# Predictions of a model fitted to DFT for possibly hypothetical materials (not first-principles results)

Formula	Symmetry	System	Method	Remark	Result
Hg8Zn3CoSe12	P1	-	ML-r²SCAN+rVV10	without LO-TO splitting	ω$_{max}$(Γ) 224 cm⁻¹
AlTa$_5$Si$_2$	I4/mcm, no. 140	-	ML-r2SCAN meta-GGA	-	ħω_p 2.8 eV
Al$_2$Ca$_5$BaSb$_6$(11-1) slab	P2$_1$/c, no. 14	-	an ML model of the study of adsorption in HSE06 (starting from r²SCAN+rVV10's structures)	-	HSE06-calculated oxygen adsorption energy ΔE_O -0.6 eV
La (lanthanum metal)	P6$_3$/mmc, no. 194	dilute Ba impurity	ML-r2SCAN meta-GGA	-	heat of solution ΔH$_{sol}$ from the pure element 0.5 eV
InAs (110) covered by C$_{49}$-TiSi$_2$	-	-	ML-r2SCAN meta-GGA	-	interface energy 0.9 J/m2
(MgO)$_{0.403}$(Y$_2$O$_3$)$_{0.176}$(SiO$_2$)$_{0.34}$(Ta$_2$O$_5$)$_{0.082}$ glass	-	-	an ML model of a learned potential	-	specific mass 4.5 g/cm3
InZn$_2$LiTe$_4$	P3m1, no. 156	-	ML-r²SCAN+rVV10	-	average linear thermal expansion coefficient at 300 K 8 ×10⁻⁶ K⁻¹
phenacite-type lithium orthomolybdate	-	-	ML-r2SCAN meta-GGA	-	CBM effective mass 20 m₀
Pnma Li3PO4(100) on P63/mmc Ru(0001)	-	-	ML-r²SCAN+rVV10	this method failed a lab check	W$_{sep}$ 0.9 J/m2
IrPd2TaTe2O10	P-1	(010) surface	ML-r2SCAN meta-GGA	-	VBM depth below vacuum 5.0 eV
CsRbInAuO4	P63mc	-	ML-r²SCAN+U+rVV10	-	estimated energy band gap 2.3 eV
Ag$_3$Zn$_4$Zr$_3$O$_3$(101) slab	Pc, no. 7	-	ML-r2SCAN meta-GGA	-	work function Φ 3.9 eV
P6$_3$/mmc C (0001) on P4$_2$/mnm SnO$_2$ (100), coincidence cell 4	-	-	ML-r²SCAN+rVV10	this method failed a lab check	W$_{sep}$ 0.3 J/m2
Pm-3m HfIr$_3$ (110)/Pmc2$_1$ AlGaN$_2$ (010) [wurtzite (10-10)] stack	-	-	ML-r²SCAN+rVV10 with HSE06 band edges	this method failed a lab check	Schottky barrier to the conduction band 2.2 eV
I4$_1$/amd Sn (110)/R-3 CaPdF$_6$ (01-12) stack	-	-	ML-r²SCAN+rVV10 with HSE06 band edges	this method failed a lab check	Schottky barrier to the conduction band 0.9 eV
In$_4$GeS$_4$	Pa-3, no. 205	point defect $\mathrm{Ir_{Ge}}$	an ML model of the study of a defect (r²SCAN, against HSE06's band edges)	further charges may be stable	defect formation energy at mid-gap under the most favorable growth conditions 3.0 eV